Predictions of a model fitted to DFT for materials that may not exist

MgAlAgAsP (space group P-1) | ML-r2SCAN (remark: without LO-TO splitting) | highest phonon wavenumber at q = 0 (without LO–TO splitting) 391 1/cm
chromium tritelluride (space group Cmcm) | ML-r2SCAN+rVV10 (remark: without LO-TO splitting) | highest phonon wavenumber at q = 0 (without LO–TO splitting) 231 1/cm
La2SmAg7S8 (space group R-3) | ML-r2SCAN (remark: without LO-TO splitting) | highest phonon wavenumber at q = 0 (without LO–TO splitting) 309 1/cm
Na2Li4MnCr2F14 (space group P-4) | ML-r2SCAN+U (remark: without LO-TO splitting) | highest phonon wavenumber at q = 0 (without LO–TO splitting) 599 1/cm